Note: every value here is a machine-learned estimate of the named method's result; none was calculated or measured. Some random noise has been added.

For interstitial Mn next to interstitial Nb in ZnTe (F-43m), the surrogate HSE06 hybrid DFT pair binding energy (neutral defects, isolated defects minus complex) is about 2.4 eV.
The entry for substitutional Hf on the Sn site next to substitutional As on the O site in α-SnO (P4/nmm, #129) records the surrogate HSE06 hybrid DFT E_bind (> 0 is attractive) for neutral pair from neutral constituents as about 0.06 eV.
For the association energy for neutral pair from neutral constituents (positive if bound) of a vacancy of Sr next to interstitial O in tetragonal SrTiO3 (I4/mcm), surrogate HSE06 hybrid DFT yields 0.4 eV.
According to surrogate HSE06 hybrid DFT, the association energy for neutral defects (> 0 is attractive) for a vacancy of Si next to Zr on Si's site in 4H-SiC (P63mc) equals about 0.2 eV.
According to surrogate HSE06 hybrid DFT, the binding energy (neutral pair from neutral constituents, isolated defects minus complex) for the complex formed by sulfur in an interstitial position and a substitutional chlorine impurity at the arsenic site in zinc-blende gallium(III) arsenide (No. 216) equals 2.44 eV.
This section concerns the complex formed by a copper atom occupying a lanthanum lattice site and a nitrogen atom occupying an oxygen lattice site in rhombohedral AlLaO3, whose pair binding energy (neutral defects, isolated defects minus complex) in surrogate HSE06 hybrid DFT is 0.3 eV.
This section concerns the H–As complex (H_O–As_Sn) in rutile SnO2, whose binding energy of the complex for neutral defects (isolated defects minus complex) in surrogate HSE06 hybrid DFT is 1.4 eV.
